Estimated by a model fitted to DFT

compound & space group & system & theory & remark & result \\
\hline
ZnGaInO4 & No. 10 & complex of a zinc monovacancy and interstitial manganese (V_Zn–Mn_i), ordered alloy phase & surrogate HSE & shallow levels aren't counted & trap level Et − Ev (+2/+1) 0.98 eV \\
monoclinic HfO2 & P21/c & interstitial Co next to interstitial N & estimated HSE & shallow levels aren't counted & trap level Et − Ev (+1/0) 3.1 eV \\
zinc-blende Si0.5Ge0.5 & - & complex of a cadmium atom occupying a silicon lattice site and a germanium monovacancy (CdSi–VGe), ordered alloy phase & estimated HSE & shallow levels aren't counted & acceptor ionization energy (0/−1) 0.33 eV \\
antiferrodistortive TiSrO3 & - & complex of a titanium-on-strontium antisite and a zirconium atom occupying a strontium lattice site (TiSr–ZrSr) & estimated HSE & shallow levels aren't counted & trap level Et − Ev (+3/+2) 3.1 eV \\
wurtzite BeO & - & complex of a molybdenum atom occupying a beryllium lattice site and interstitial fluorine (Mo_Be–F_i) & estimated HSE & shallow levels aren't counted & acceptor ionization energy (0/−1) 6.19 eV \\
anatase TiO2 & I41/amd & P on O's site next to interstitial F & estimated HSE & shallow levels aren't counted & trap level Et − Ev (+6/+4) 1.79 eV \\
h-BN & No. 194 & complex of an arsenic atom occupying a nitrogen lattice site and a gallium atom occupying a boron lattice site (AsN–GaB) & estimated HSE & shallow levels aren't counted & trap level Et − Ev (+2/+1) 0.81 eV \\
HfZrO4 & Pc & vacancy of Zr next to interstitial Be, an ordered alloy & ML-estimated HSE & shallow levels aren't counted & trap level Et − Ev (0/−2) 1.48 eV \\
wurtzite GaN & P63mc & C on Ga's site next to Hf on Ga's site & ML-HSE & shallow levels aren't counted & trap level Et − Ev (+1/0) 3.02 eV \\
zinc-blende GaP & F-43m & Y on Ga's site next to interstitial Cl & surrogate HSE & shallow levels aren't counted & acceptor ionization energy (0/−1) 1.11 eV \\
hafnon (HfSiO4) & - & complex of a gallium atom occupying a silicon lattice site and a lutetium atom occupying a silicon lattice site (GaSi–LuSi) & ML-HSE & shallow levels aren't counted & trap level Et − Ev (−1/−2) 1.61 eV \\
beta-Si3N4 & No. 176 & complex of a carbon atom occupying a silicon lattice site and a magnesium atom occupying a silicon lattice site (CSi–MgSi) & ML-estimated HSE & shallow levels aren't counted & trap level Et − Ev (+1/0) 0.38 eV \\
AlN & - & complex of a gallium atom occupying an aluminum lattice site and a niobium atom occupying an aluminum lattice site (GaAl–NbAl) & ML-HSE & shallow levels aren't counted & acceptor ionization energy (0/−1) 5.25 eV \\
ZnO & - & complex of interstitial hydrogen and interstitial lithium (H_i–Li_i) & ML-HSE & shallow levels aren't counted & trap level Et − Ev (+2/0) 2.52 eV \\
tungstenite (WS2) & No. 194 & complex of a potassium atom occupying a tungsten lattice site and a lutetium atom occupying a tungsten lattice site (KW–LuW) & ML-estimated HSE & shallow levels aren't counted & trap level Et − Ev (+1/0) 0.17 eV \\
C & Fd-3m & B on C's site next to Cu on C's site & ML-predicted HSE & shallow levels aren't counted & acceptor ionization energy (0/−1) 1.89 eV \\